Estimates from a network trained on simulations for materials that may not exist (not simulated directly):

Calculations on the (101) face of GaSi<sub>16</sub>Sn<sub>7</sub>Ge<sub>16</sub> (C2/m, monoclinic) with ML-r²SCAN+rVV10 yield a work function of 4.74 eV.
Calculations on the HfSi/AlGaN<sub>2</sub>(10-10) interface with ML-r²SCAN with HSE06 band edges (remark: this method failed a lab check) yield an electron barrier of 1.53 eV.
With ML-r²SCAN+rVV10, we obtain for the (110) face of Gd<sub>4</sub>OTe<sub>3</sub> (I-43m, cubic) a surface energy of 0.80 J/m2.
With ML-DFT-r2SCAN, we obtain for HfSnBIr<sub>2</sub>Pd<sub>2</sub> (I4/mmm, tetragonal) (remark: without LO-TO splitting) a highest zone-center phonon frequency of 645 cm-1.
With ML-DFT-r2SCAN, we obtain for Ca<sub>4</sub>Na<sub>2</sub>GeB<sub>2</sub>S<sub>12</sub> (P-1, triclinic) an electronic permittivity of 4.52.
With ML-r²SCAN+U+rVV10 and HSE06, we obtain for PuCs<sub>3</sub>Br<sub>6</sub> (P2<sub>1</sub>/c, monoclinic) a static dielectric constant of 6.29.
With ML-DFT-r2SCAN, we obtain for Er4Al2ZnFe11Ni6 (R3m) a shear modulus of 61 GPa.
Calculations on Ca in the Al matrix (T = 850 K) with ML-DFT-r2SCAN yield a free energy of segregation to grain boundaries of -1.06 eV.
With ML-DFT-r2SCAN, we obtain for Br in the Cu matrix (T = 650 K) a free energy of segregation to grain boundaries of -1.13 eV.
With ML-DFT-r2SCAN, we obtain for a neutral vacancy on the O sublattice in Ag<sub>3</sub>HgAsO<sub>4</sub>Te (P2<sub>1</sub>2<sub>1</sub>2<sub>1</sub>, orthorhombic) (O-rich) a formation energy of 1.84 eV.
Calculations on glassy Ga<sub>14</sub>Si<sub>32</sub>Te<sub>8</sub>Se<sub>46</sub> with ML-r²SCAN+D3 (remark: a learned potential made the glass) yield a formation energy of -0.32 eV/atom.
With ML-r²SCAN+rVV10, we obtain for glassy (Ta<sub>2</sub>O<sub>5</sub>)<sub>0.9</sub>(B<sub>2</sub>O<sub>3</sub>)<sub>0.1</sub> (remark: a learned potential made the glass) a density of 7.08 g/cm³.
Calculations on NiMn<sub>2</sub> (Immm, orthorhombic) with ML-DFT-r2SCAN yield a shear modulus of 61 GPa.
Calculations on the point defect V_Ce in Ag₃CeCd₂O₆ (C2/m, #12) with ML-r²SCAN with HSE06 band edges (remark: further charges may be stable) yield a transition level above valence band (+1/0) of 0.59 eV.
With ML-DFT-r2SCAN, we obtain for TiCd<sub>2</sub>Li<sub>2</sub>S<sub>6</sub> (C2/m, monoclinic) a mean electron effective mass of 1.82 m_e.
Calculations on glassy (HfO<sub>2</sub>)<sub>0.629</sub>(SrO)<sub>0.229</sub>(La<sub>2</sub>O<sub>3</sub>)<sub>0.114</sub>(Al<sub>2</sub>O<sub>3</sub>)<sub>0.029</sub> with ML-r²SCAN+rVV10 (remark: a learned potential made the glass) yield a formation energy of -3.65 eV/atom.
Calculations on the ML MoSSe (Se side down)/ZrSiTe interface with ML-r²SCAN+rVV10 with HSE06 band edges (remark: this method failed a lab check) yield an electron barrier of 1.32 eV.
Calculations on gallium(III) sulfide (Pbcn, orthorhombic) with ML-DFT-r2SCAN yield an electronic permittivity of 5.52.
Calculations on amorphous Ge30Sb3Te67 with an ML model of a learned potential yield a density of 5.41 g/cm³.
Calculations on CuZn(110) on BeAl2O4(100) (olivine structure) with ML-r²SCAN+rVV10 with HSE06 band edges yield an electron barrier of 4.90 eV.
Calculations on the (10-1) face of magnesium metasilicate (P-1, triclinic) (from the bulk band edges) with ML-DFT-HSE06 yield an ionization energy of 8.28 eV.
With ML-DFT-r2SCAN, we obtain for a neutral vacancy on the La sublattice in Be<sub>4</sub>Ru<sub>4</sub>La (P4<sub>2</sub>/n, tetragonal) (La-rich) a formation energy of 4.55 eV.
Calculations on Mg5B4 (R-3m) with ML-BEEF-vdW yield a formation energy of -0.11 eV/atom.
Calculations on fcc Au(110) on α-Zn<sub>2</sub>SiO<sub>4</sub>(11-20) with ML-r²SCAN+rVV10 with HSE06 band edges (remark: this method failed a lab check) yield an electron barrier of 2.11 eV.